Rough figures, taken from calculations and perturbed at random

[approximate HSE06] InGaZnO4 in P2/m, single Hf atom replacing In paired with Hf occupying one In site at nearest-neighbour distance, an ordered alloy: binding energy in the neutral charge state = 0.32 eV
[approximate HSE06] 4H-SiC in P63mc, 1NN complex of the C interstitial with the N interstitial (remark: N_i can rearrange into a lower defect): binding energy (positive if they attract) (C_i(0) + N_i(-1) → C_i–N_i(-1)) = 3.34 eV
[approximate HSE06] monoclinic HfO2, F_O substitutional defect in the first coordination shell of a single Si atom replacing Hf: Fermi-level-dependent binding energy at the host's own trapped hole's level = -0.41 eV
[approximate HSE06] silicon, Ge substituting for Si paired with S in place of one Si atom: Fermi-level-dependent binding energy at mid-gap = 0.31 eV
[approximate HSE06] wurtzite AlN in P63mc, Ge-on-Al substitution as a nearest neighbour of the H_i defect: binding energy at E_F = the valence band's top = -0.66 eV
[approximate HSE06] monoclinic ZrO2 in P21/c, C substituting for O beside a C atom occupying an O site (remark: a level of C_O–C_O may be missing): binding energy of the 0 complex = 4.73 eV
[approximate HSE06] corundum (Al2O3), one Zr atom in place of a host Al atom adjacent to Hf substituting for Al: defect-pair binding energy for Hf_Al(0) + Zr_Al(0) → Hf_Al–Zr_Al(0) = 1.59 eV
[approximate HSE06] β-Ga2O3, In_Ga-O_i complex (remark: the host may rearrange around In_Ga–O_i(+2)): association energy for In_Ga(0) + O_i(+1) + h⁺ → In_Ga–O_i(+2) = 0.06 eV
[approximate HSE06] beta-Si3N4, Si substituting for N next to a single P atom replacing Si (remark: P_Si–Si_N(-2) can rearrange into a lower defect; P_Si–Si_N can rearrange into a lower defect): reaction energy gain for P_Si(-1) + Si_N(-1) → P_Si–Si_N(-2) = 3.62 eV
[approximate HSE06] alpha-quartz SiO2 in P3221, F substituting for O with the F-on-O substitution as its nearest neighbour: binding energy associated with F_O(-1) + F_O(+1) → F_O–F_O(0) = 3.23 eV
[approximate HSE06] wurtzite ZnO, N on the O site beside a F_O substitution: binding energy (positive if they attract) (F_O(+1) + N_O(0) → F_O–N_O(+1)) = 0.34 eV
[approximate HSE06] diamond, N on the C site next to Sn replacing a C atom: binding energy (Fermi level at the valence band's top) = 1.69 eV